Within ML-HSE, the (010) surface plane of monoclinic AlZn3GaSe6 [C2] (from the bulk band edges) is found to have an IP of 6.42 eV.
The (010) surface of Tl4SiCS6 [P-1] (from the bulk band edges) was studied in ML-r²SCAN+rVV10, where its IP equals 5.09 eV.